Crystal  Functional  Remark  Work of separation [J/m²]
cubic InSb (110) covered by trigonal SrMg2As2 (0001)  ML-r2SCAN+rVV10  this method failed a lab check  0.53
monoclinic ZrTe3 (001) covered by hexagonal NbN (10-12)  ML-r2SCAN+rVV10  this method failed a lab check  2.27
Im-3m Li(110) on Pnma PrScO3(100)  ML-r2SCAN+rVV10  this method failed a lab check  1.31
P63/mmc Co(10-11) on I-42d CuPN2(101)  ML-r2SCAN+rVV10  this method failed a lab check  2.92
tetragonal Ba2SnO4 (001) covered by orthorhombic NdRhO3 (100)  ML-r2SCAN+rVV10  this method failed a lab check  1.03
hexagonal Ti2GaC (0001) covered by orthorhombic perovskite NaMgF3 (010)  ML-r2SCAN+rVV10  this method failed a lab check  1.58
orthorhombic NiSi (001) covered by cubic HoTl (111)  ML-r2SCAN+rVV10  this method failed a lab check  2.96
P213 CoSi(110) on P3121 GeO2(10-10)  ML-r2SCAN+rVV10  this method failed a lab check  2.34
TiO2 (112) [I41/amd] covered by trigonal Sm2O2Se (01-11)  ML-r2SCAN+rVV10  this method failed a lab check  1.02
trigonal CaCd2As2 (0001) covered by hexagonal Zr (10-11)  ML-r2SCAN+rVV10  this method failed a lab check  2.25
tetragonal MnF2 (110) covered by hexagonal Zn (0001)  ML-r2SCAN+rVV10  this method failed a lab check  0.45
P21/m MoTe2(001) on F-43m GaSb(111)A  ML-r2SCAN+rVV10  this method failed a lab check  0.39
cubic CoAl2O4 (100) covered by orthorhombic FeAl3Si2 (001)  ML-r2SCAN+rVV10  this method failed a lab check  2.91
fcc Cu (100) covered by L10 NbIr (110)  ML-r2SCAN+rVV10  this method failed a lab check  3.99
R-3m KErS2(10-14) on R-3m RbTbSe2(10-14)  ML-r2SCAN+rVV10  this method failed a lab check  0.84
orthorhombic Cu3Sn (001) covered by spinel ZnAl2S4 (110)  ML-r2SCAN+rVV10  this method failed a lab check  0.79